Estimates from a network trained on simulations for real and hypothetical materials (not calculations):

With ML-HSE06 + SOC, we obtain for the junction between In<sub>0.125</sub>Al<sub>0.6875</sub>Ga<sub>0.1875</sub>As<sub>0.875</sub>P<sub>0.125</sub> and In<sub>0.5</sub>Ga<sub>0.5</sub>P, coherently strained to (110)-oriented Ge a predicted band gap of In<sub>0.125</sub>Al<sub>0.6875</sub>Ga<sub>0.1875</sub>As<sub>0.875</sub>P<sub>0.125</sub> of 1.84 eV.
With ML-r2SCAN+rVV10, we obtain for amorphous 70HfO<sub>2</sub>·30WO<sub>3</sub> (remark: a learned potential made the glass) an average bond distance of 2.033 angstrom.